Estimates, from a fitted model

For each compound: ML-estimated Young's modulus [GPa]; ML-estimated thermal conductivity [W/(m K)]; ML-estimated volume per atom [Å³]; ML-estimated bulk modulus [gigapascals]
Cr0.6Si0.4 | 291, 5.8, 12.2, 168
PbMg0.2Nb0.392Ta0.008Ti0.4O3 [#99] | 117, 1.40, 13.2, 88
P0.96In0.04 | 48.7, 6.1, 22, 26.9
Ca3Li2CsH12 [#14] | 53, 2.92, 12.7, 26.8
ErMn4Al8 | 184, 13.8, 15.3, 106
CrInAg4 | 82, 27.0, 17.7, 87
C0.4Si0.6O2 | 66, 5.4, 13.1, 32.7
Mn0.4Al0.4Co6.32W0.88 | 257, 16.2, 11.6, 211
Eu0.4Cs0.6C0.97 | 26.6, 2.40, 29, 20.9
V0.94Co0.06Si0.88 | 279, 7.9, 13.1, 177
TlH6N2F3 | 20.4, 0.94, 10.4, 16.4
HfNbTaAuLaC5 [#225] | 264, 11.7, 13.6, 195
CdAl4C4N8 | 86, 6.1, 13.8, 78
Fe0.76Co0.24Ge2 | 189, 4.45, 14.4, 135
Ta0.69V0.31C | 505, 25.8, 10.5, 322
Ir0.6Al0.2Co6.32W0.88 [#221] | 275, 18.4, 11.7, 226
Sr3CoPdO6 | 150, 1.78, 13.4, 131
MnAlAg2 | 90, 44.9, 16.3, 93
La2Ni9Ge | 155, 14.3, 14.5, 133
MoOs | 382, 47.2, 14.7, 323
Ni2YbSbO6 [#14] | 215, 5.4, 11.0, 175
HfC0.8896Si0.0774 [#225] | 408, 27.5, 13.1, 229
Ni0.2Zr0.8C | 345, 17.9, 12.0, 227
AgSbSeO | 67, 0.64, 18.5, 70